Formula & Functional & Interface energy [J/m²] \\
\hline
Ga$_2$AsSb(001)/iridium monosilicide interface & ML-r2SCAN & 1.15 \\
HfNi2Ga on InP(001) & ML-r2SCAN & 0.19 \\
InAlAs$_2$(110)/CoIn$_3$ interface & ML-r2SCAN & 0.62 \\
aluminum nitride (0001)/divanadium hydride interface & ML-r2SCAN & 2.17 \\
MoIr3 on Cd2SeTe(001) & ML-r2SCAN & 1.55 \\
CdZnTe$_2$(001)/dicobalt silicide interface & ML-r2SCAN & 1.60 \\
indium arsenide (001)/MgLa interface & ML-r2SCAN & -2.24 \\
IrSi on F-terminated diamond(001) & ML-r2SCAN & -2.20 \\
indium phosphide (110)/ScPd$_3$ interface & ML-r2SCAN & 0.24 \\
InGaAs$_2$(110)/tantalum carbide interface & ML-r2SCAN & 1.25 \\
cadmium telluride (001)/Zr$_2$Ni interface & ML-r2SCAN & 0.03 \\
InAlAs$_2$(110)/MgPd interface & ML-r2SCAN & 0.55 \\
ZrGe on InAlAs2(001) & ML-r2SCAN & 0.48 \\
WB2 on AlSb(110) & ML-r2SCAN & 1.54 \\
TiRh3 on CdSe(10-10) & ML-r2SCAN & 0.69 \\
Ga$_2$AsSb(001)/ScRh$_3$ interface & ML-r2SCAN & -0.10 \\
TiCu on AlGaSb2(001) & ML-r2SCAN & 0.24 \\
diamond(110)/ZrNi$_3$ interface & ML-r2SCAN & 3.81 \\
CdZnTe$_2$(001)/cobalt monosilicide interface & ML-r2SCAN & 1.83 \\
β-Ga$_2$O$_3$($\bar{2}$01)/ZrCr$_2$ interface & ML-r2SCAN & -2.96 \\
InAlAs$_2$(001)/Nb$_3$In interface & ML-r2SCAN & 0.43 \\
c-BN(001)/Er$_5$Si$_3$ interface & ML-r2SCAN & 2.81 \\
ScCu on AlGaAs2(001) & ML-r2SCAN & -0.75 \\
gallium arsenide (001)/ScRu interface & ML-r2SCAN & -0.37 \\